Calculated results with some random noise added

| formula | space group | case | functional | remark | result |
|---|---|---|---|---|---|
| monoclinic HfO2 | P21/c | first-neighbour pair formed by a vacancy left by a missing O atom and the Sr-on-Hf substitution | approximate HSE06 | the host may rearrange around Sr_Hf–v_O(+2); a lower state of Sr_Hf–v_O(+2) may be missing; the host may rearrange around Sr_Hf(+2) | binding energy (Fermi level at the host's own trapped hole's level) 0.34 eV |
| InGaZnO4 | P2/m | Mg substituting for Zn and the O_i defect on neighbouring sites, an ordered alloy | approximate HSE06 | - | energy released by the reaction Mg_Zn(0) + O_i(-2) → Mg_Zn–O_i(-2) 0.35 eV |
| beta-Ga2O3 | C2/m | Ca_Ga-In_Ga pair | approximate HSE06 | - | binding energy (positive if they attract) (Fermi level at the host's own trapped hole's level) 0.08 eV |
| diamond cubic Si | Fd-3m | nearest-neighbour pair of a single Cl interstitial and Te on the Si sublattice | approximate HSE06 | - | binding energy of the neutral pair 0.94 eV |
| wurtzite AlN | P63mc | Li_Al substitutional defect in the first coordination shell of Si at a site normally held by Al | approximate HSE06 | - | binding energy when E_F lies at the conduction band's bottom 1.07 eV |
| α-Al2O3 | - | N_O-H_i complex | approximate HSE06 | - | energy released by the reaction N_O(-1) + H_i(+1) → N_O–H_i(0) 2.4 eV |
| alpha-GaN | - | Li_Ga-H_i complex | approximate HSE06 | - | binding energy (positive if they attract) (Li_Ga(-1) + H_i(+1) → Li_Ga–H_i(0)) 1.83 eV |
| 3C-SiC | - | N at a C site beside C on the Si site | approximate HSE06 | - | equilibrium binding energy at the valence band's top 0.06 eV |
| monoclinic ZrO2 | - | single Al atom replacing Zr directly beside interstitial F | approximate HSE06 | Al_Zr–F_i(0) can rearrange into a lower defect; Al_Zr–F_i can rearrange into a lower defect; the host may rearrange around F_i(0); F_i can rearrange into a lower defect | binding energy (positive if they attract) (Al_Zr(0) + F_i(0) → Al_Zr–F_i(0)) 1.67 eV |
| HfSiO4 | I41/amd | single Al atom replacing Si as a nearest neighbour of interstitial H | approximate HSE06 | - | binding energy (positive if they attract) (Al_Si(-1) + H_i(-1) → Al_Si–H_i(-2)) -0.16 eV |
| α-quartz SiO2 | - | B_Si-Sn_Si pair | approximate HSE06 | the host may rearrange around B_Si–Sn_Si(+1) | binding energy (positive if they attract) (B_Si(+1) + Sn_Si(0) → B_Si–Sn_Si(+1)) 0.4 eV |
| diamond | - | P on the C site next to a C interstitial | approximate HSE06 | - | pair binding energy (P_C(+1) + C_i(+1) → P_C–C_i(+2)) -0.38 eV |